Surrogate-model predictions

1. monoclinic HfO$_{2}$ (P2$_{1}$/c, #14), Li–Si defect pair (Li$_{\mathrm{Hf}}$–Si$_{\mathrm{Hf}}$): surrogate HSE06 (remark: shallow levels aren't counted) charge-state transition level (0/+) referenced to the VBM 0.75 eV
2. 3C-SiC (F-43m), Pd on Si's site next to interstitial Mn: surrogate HSE06 E$_{b}$ (positive means attraction) for Fermi energy at the valence band edge 1.31 eV
3. zincblende GaSb, diffusion of interstitial Br, +1 charge state: surrogate r2SCAN migration barrier 1.05 eV
4. InGaZnO4 (P2/m), Ta on In's site next to Y on Zn's site, an ordered alloy: ML-HSE06 E$_{b}$ (positive means attraction) for neutral pair from neutral constituents -0.36 eV
5. 2H-MoS$_{2}$ (P6$_{3}$/mmc, #194), C–N defect pair (C$_{\mathrm{Mo}}$–N$_{\mathrm{S}}$): ML-estimated HSE06 E$_{b}$ (positive means attraction) for C$_{\mathrm{Mo}}^{0}$ + N$_{\mathrm{S}}^{0}$ ⇌ (C$_{\mathrm{Mo}}$-N$_{\mathrm{S}}$)$^{0}$ 0.31 eV
6. cubic CeO$_{2}$, Re–Se defect pair (Re$_{\mathrm{Ce}}$–Se$_{\mathrm{O}}$): surrogate HSE06 E$_{b}$ (positive means attraction) for Fermi energy at mid-gap 0.82 eV
7. monoclinic ZrO$_{2}$, Ta–Cu defect pair (Ta$_{\mathrm{Zr}}$–Cu$_{\mathrm{i}}$): surrogate HSE06 E$_{b}$ (positive means attraction) for Fermi energy at the conduction band edge 0.38 eV
8. zincblende ZnS, diffusion of interstitial Ga, +1 charge state: estimated r2SCAN migration barrier 0.94 eV